Surrogate-model predictions for possibly hypothetical materials:

We ran ML-DFT (PBEsol) on Ti2Ni3Ge (space group P63/mmc) and found that its predicted band gap Eg is 0.00 eV.
We ran ML-r2SCAN+rVV10 with HSE06 band edges on the Hf2Ge(112)/SrCl2(111) interface (remark: this method failed a lab check) and found that its electron injection barrier is 1.59 eV.
We ran ML-DFT (r2SCAN) on a (01-13) slab of ReRuOsSi6 (space group P-3m1) and found that its surface energy γ is 1.86 J/m2.
We ran ML-r2SCAN on a learned potential's paths on Ni migration by the vacancy mechanism in Ni3As (space group Pm-3m) (path: the easiest) and found that its migration barrier is 0.94 eV.